Estimates for ideal, clean interfaces

When Fd-3m YIr2(110) on P63/mmc Ta4AlC3(0001) is calculated with ML-estimated r2SCAN+rVV10, the work of separation per unit area is 5.05 J m⁻². When a film of Pd4S (110) on CaCd2P2 (0001) is calculated with ML-estimated r2SCAN+rVV10 (remark: this method failed a lab check: work of separation), the work of separation per unit area is 2.2 J m⁻². When a film of SrPd2 (110) on ZnGeAs2 (110) is calculated with ML-estimated r2SCAN+rVV10 (remark: this method failed a lab check: work of separation), the work of separation per unit area is 1.82 J m⁻². We ran ML-estimated r2SCAN+rVV10 on Ce(001) on Zr-ended CaZrO3(010) (orthorhombic perovskite structure) (remark: this method failed a lab check: a work of adhesion's change between two substrates) and found that its interface separation energy is 1.73 J m⁻². We ran ML-estimated r2SCAN+rVV10 on a film of TaN (11-20) (P-6m2) on PtS (110) (remark: this method failed a lab check: work of separation) and found that its work of separation per unit area is 2.73 J m⁻². We ran ML-estimated r2SCAN+rVV10 on a film of Ge (110) on NaBr (110) and found that its work of separation per unit area is 0.51 J m⁻². When P21/m ZrTe3(001) on Pm-3m TmTl(100) is calculated with ML-estimated r2SCAN+rVV10, the work of separation per unit area is 2.17 J m⁻². When a film of Bi2Ir2O7 (100) on cubic C (100) is calculated with ML-estimated r2SCAN+rVV10 (remark: this method failed a lab check: work of separation), the work of separation per unit area is 2.03 J m⁻². We ran ML-estimated r2SCAN+rVV10 on Cr (110) on a Ti5Si3 (10−10) substrate (remark: this method has passed no lab check, and failed one on pairs that react) and found that its interface separation energy is 4.51 J m⁻². We ran ML-estimated r2SCAN+rVV10 on a film of Ba2ZnAs2 (010) on BAs (110) and found that its work of separation per unit area is 0.62 J m⁻². When P63/mmc ScTe(10-10) on P63/mmc SrIn2P2(0001) is calculated with ML-estimated r2SCAN+rVV10 (remark: this method failed a lab check: work of separation), the work of separation per unit area is 0.93 J m⁻². We ran ML-estimated r2SCAN+rVV10 on a film of MgAu (100) on BaPd (010) and found that its work of separation per unit area is 1.59 J m⁻². We ran ML-estimated r2SCAN+rVV10 on a film of TiSb2 (110) on Mg2SiO4 (100) (remark: this method failed a lab check: work of separation) and found that its work of separation per unit area is 0.84 J m⁻². When Pm-3m MgPd(110) on R-3m Sb2Te3(0001) is calculated with ML-estimated r2SCAN+rVV10 (remark: this method failed a lab check: work of separation), the work of separation per unit area is 0.98 J m⁻². We ran ML-estimated r2SCAN+rVV10 on a film of Cr3C (001) on Fe2B (101) and found that its work of separation per unit area is 5.69 J m⁻². When a film of LuIr2 (100) on trigonal La2O3 (01-11) is calculated with ML-estimated r2SCAN+rVV10 (remark: this method failed a lab check: work of separation), the work of separation per unit area is 1.51 J m⁻².